A fitted model's guesses for materials that may not exist.

[ML-r2SCAN meta-GGA] Cu4SeO3 [P3m1, #156], neutral O vacancy (V_O), O-rich regime: energy of formation = 1.8 eV
[ML-r2SCAN meta-GGA] MnVP2Ru4 [C2/m, #12], neutral Ru vacancy (Vac_Ru), Ru-rich regime: energy of formation = 1.0 eV
[ML-r2SCAN meta-GGA] Sc2HfGe2 [P4/mbm, #127], neutral Sc vacancy (V_Sc), Sc-rich regime: energy of formation = 3.0 eV
[ML-r2SCAN meta-GGA] V4SiTe4S4 [F-43m, #216], neutral Si vacancy (Vac_Si), Si-rich regime: energy of formation = 1.5 eV
[ML-r²SCAN+rVV10] Li3Ir2In3 [R3m], neutral Li vacancy, Li-rich: energy of formation = 0.8 eV
[ML-r²SCAN+rVV10] Bi2CaO4 [C2/m, #12], neutral Bi vacancy (V_Bi), Bi-rich regime: energy of formation = 5.5 eV
[ML-r2SCAN meta-GGA] BiNb4S8 [P63/mmc, #194], neutral Nb vacancy (V_Nb), Nb-rich regime: energy of formation = 4.8 eV
[ML-r2SCAN meta-GGA] Be2AlCr2Sc [P63/mmc, #194], neutral Sc vacancy (V_Sc), Sc-rich regime: energy of formation = 3.2 eV
[ML-r2SCAN meta-GGA] Y2BaC4 [Pnma, #62], neutral Y vacancy (V_Y), Y-rich regime: energy of formation = 3.8 eV
[ML-r2SCAN meta-GGA] Al2NiY [Cmcm, #63], neutral Ni vacancy (V_Ni), Ni-rich regime: energy of formation = 2.2 eV
[ML-r²SCAN+rVV10] ZrAg2SeS2 [C2/m, #12], neutral S vacancy (V_S), S-rich regime: energy of formation = 2.2 eV
[ML-r2SCAN meta-GGA] Ir5MgY2B2 [P4/mbm, #127], neutral Y vacancy (V_Y), Y-rich regime: energy of formation = 4.4 eV
[ML-r²SCAN+U] Mn5Zr5As3P2O20 [Pnma, #62], neutral O vacancy (V_O), O-rich regime: energy of formation = 4.2 eV
[ML-r2SCAN meta-GGA] V2Sr2O7 [P-1, #2], neutral vanadium vacancy (Vac_V), V-rich regime: energy of formation = 11.6 eV
[ML-r2SCAN meta-GGA] NMo4Se8 [F-43m, #216], neutral Se vacancy (V_Se), Se-rich regime: energy of formation = 2.3 eV
[ML-HSE06 hybrid DFT] RhAg2TiEuO6 [P212121, #19], neutral O vacancy (V_O), O-rich regime: energy of formation = 2.4 eV